Values estimated by a neural network for known or invented materials (not simulated directly).

With ML-r²SCAN, we obtain for tungsten rhenium carbide (WRe3C2) in P-3m1 a predicted band-gap energy of 0.0 eV.
With ML-r²SCAN, we obtain for Cu3Ge4Te12 in Im-3 a Drude plasma energy ħΩ_p of 2.2 eV.
With ML-r2SCAN+rVV10, we obtain for CdSe(110) [F-43m]/Co2AlSi2(01-11) [P-3m1] (remark: this method failed a lab check) a work of separation per unit area of 1.1 J/m².
Calculations on Sr4P2O(101) [I4/mmm]/InTaO4(110) [P2/c] with ML-r2SCAN+rVV10 (remark: this method failed a lab check) yield a work of separation per unit area of 1.7 J/m².
Calculations on In0.625Al0.3125Ga0.0625P/MgS0.875Se0.0625Te0.0625 on GaAs(001) with ML-HSE06 with spin–orbit coupling (remark: this method failed a lab check) yield a conduction band step from the first layer to the second layer of 0.2 eV.
Calculations on Sr4SbP7O16 in P-1 with ML-r²SCAN yield an electronic contribution to the dielectric constant from r2SCAN of 3.2.
With ML-RPBE, we obtain for the (110) face of ruthenium indium silicide (Ru2InSi) in Fm-3m an Ead of H using RPBE of -0.4 eV.
Calculations on monolayer MoSe2 on Ti2CCl2 with ML-r2SCAN+rVV10 with HSE06 band edges (remark: this method failed a lab check) yield an n-type barrier height of 0.9 eV.